ML-r2SCAN shifted to the HSE06 gap predicts that CdO₄SiZn (No. 62) has a predicted absorption onset energy minus bandgap of 0.787 eV.
ML-r2SCAN shifted to the HSE06 gap predicts that F₆Na₂Pu (No. 71) has a predicted absorption onset energy minus bandgap of 0.499 eV.